These calculated values have been blurred a little, so none is exact

1. zinc-blende InP [F-43m], P on In's site next to Si on In's site: approximate HSE06 hybrid DFT binding energy (positive if they attract) (P_In(0) + Si_In(+1) → P_In–Si_In(+1)) 0.28 eV
2. α-Al₂O₃, complex of a Si-on-Al substitution and a Zn-on-Al substitution: approximate HSE06 hybrid DFT binding energy (positive if they attract) (between neutral defects) 7.19 eV
3. wurtzite ZnO [P6₃mc], complex of a Mg-on-Zn substitution and the Li interstitial: approximate HSE06 hybrid DFT binding energy (positive if they attract) (between neutral defects) 0.21 eV
4. monoclinic InGaZnO₄ [P2/m], complex of a Li-on-Zn substitution and a vacant Ga site, atomically ordered alloy: approximate HSE06 hybrid DFT (remark: Li_Zn–v_Ga(0) can rearrange into a lower defect; Li_Zn–v_Ga can rearrange into a lower defect; the host may rearrange around v_Ga(0); v_Ga can rearrange into a lower defect) binding energy (positive if they attract) (between neutral defects) 1.67 eV
5. 4H-SiC, complex of a Ga-on-Si substitution and a vanadium-on-Si substitution: approximate HSE06 hybrid DFT binding energy (positive if they attract) (Fermi level at the valence band's top) 0.44 eV
6. ferroelectric orthorhombic HfO₂, complex of an Y-on-Hf substitution and a vacant O site: approximate HSE06 hybrid DFT binding energy (positive if they attract) (Y_Hf(-1) + v_O(+2) → Y_Hf–v_O(+1)) 0.85 eV
7. CuAu-I ordered InGaAs₂, complex of a Be-on-Ga substitution and a Be-on-Ga substitution, atomically ordered alloy: approximate HSE06 hybrid DFT (remark: Be_Ga–Be_Ga(-2) can rearrange into a lower defect) binding energy (positive if they attract) (between neutral defects) -0.44 eV
8. hexagonal GaN, complex of the F interstitial and the H interstitial: approximate HSE06 hybrid DFT (remark: F_i–H_i(+2) can rearrange into a lower defect; F_i–H_i can rearrange into a lower defect; F_i can rearrange into a lower defect) binding energy (positive if they attract) (F_i(+1) + H_i(+1) → F_i–H_i(+2)) -0.13 eV
9. cubic Y₂O₃, complex of a vacant Y site and the H interstitial: approximate HSE06 hybrid DFT (remark: the host may rearrange around v_Y–H_i(+2); the host may rearrange around v_Y(+1)) binding energy (positive if they attract) (v_Y(+1) + H_i(+1) → v_Y–H_i(+2)) 1.3 eV
10. A-La₂O₃, complex of a Ge-on-La substitution and a N-on-O substitution: approximate HSE06 hybrid DFT (remark: Ge_La–N_O(+5) may not be converged; N_O(+4) may not be converged) binding energy (positive if they attract) (Ge_La(+1) + N_O(+4) → Ge_La–N_O(+5)) 0.64 eV
11. diamond cubic Si [Fd3̄m], complex of a substitutional Zn impurity and the Co interstitial: approximate HSE06 hybrid DFT binding energy (positive if they attract) (Zn_Si(-1) + Co_i(+1) → Zn_Si–Co_i(0)) 0.97 eV
12. wurtzite AlN [P63mc], B on Al's site next to interstitial N: approximate HSE06 hybrid DFT binding energy (positive if they attract) (between neutral defects) 2.14 eV
13. beta-Ga2O3 [C2/m], Si on Ga's site next to Ti on Ga's site: approximate HSE06 hybrid DFT binding energy (positive if they attract) (Si_Ga(+1) + Ti_Ga(+1) → Si_Ga–Ti_Ga(+2)) -0.2 eV
14. bixbyite In2O3 [Ia-3], Ga on In's site next to interstitial O: approximate HSE06 hybrid DFT binding energy (positive if they attract) (between neutral defects) 0.11 eV
15. monoclinic HfZrO₄ [Pc], complex of an Y-on-Zr substitution and an Y-on-Zr substitution, atomically ordered alloy: approximate HSE06 hybrid DFT binding energy (positive if they attract) (Y_Zr(0) + Y_Zr(0) → Y_Zr–Y_Zr(0)) 0.83 eV
16. cubic diamond (C), complex of a substitutional Ge impurity and a substitutional Si impurity: approximate HSE06 hybrid DFT binding energy (positive if they attract) (between neutral defects) -3.06 eV
17. monoclinic ZrO2 [P21/c], C on O's site next to La on Zr's site: approximate HSE06 hybrid DFT binding energy (positive if they attract) (between neutral defects) 2.68 eV
18. Ge-I, Ga–vacancy pair: approximate HSE06 hybrid DFT binding energy (positive if they attract) (Ga_Ge(-1) + v_Ge(0) + h⁺ → Ga_Ge–v_Ge(0)) 0.8 eV
19. α-quartz GeO2 [P3121], N on O's site next to N on O's site: approximate HSE06 hybrid DFT binding energy (positive if they attract) (N_O(0) + N_O(0) → N_O–N_O(0)) 1.36 eV
20. low quartz (SiO₂), complex of a C-on-O substitution and a S-on-O substitution: approximate HSE06 hybrid DFT (remark: C_O–S_O(+3) may not be converged) binding energy (positive if they attract) (C_O(+2) + S_O(+1) → C_O–S_O(+3)) 0.44 eV
21. cubic BAs [F4̄3m], complex of an As antisite on the B site and the H interstitial: approximate HSE06 hybrid DFT binding energy (positive if they attract) (Fermi level at the valence band's top) 0.47 eV
22. zircon (ZrSiO₄), complex of a N-on-O substitution and a vacant O site: approximate HSE06 hybrid DFT (remark: N_O–v_O(+1) has rearranged away from the named sites) binding energy (positive if they attract) (N_O(-1) + v_O(+2) → N_O–v_O(+1)) 1.11 eV
23. hafnon (HfSiO₄), complex of a La-on-Hf substitution and a La-on-Hf substitution: approximate HSE06 hybrid DFT binding energy (positive if they attract) (La_Hf(-1) + La_Hf(0) → La_Hf–La_Hf(-1)) 0.18 eV
24. zincblende SiGe, complex of a P-on-Si substitution and a vacant Si site, atomically ordered alloy: approximate HSE06 hybrid DFT (remark: P_Si–v_Si can rearrange into a lower defect; P_Si(+1) can rearrange into a lower defect) binding energy (positive if they attract) (between neutral defects) 1.15 eV
25. 2H-MoS₂ [P6₃/mmc], complex of a Ti-on-Mo substitution and a vacant S site: approximate HSE06 hybrid DFT binding energy (positive if they attract) (Ti_Mo(0) + v_S(0) → Ti_Mo–v_S(0)) 0.72 eV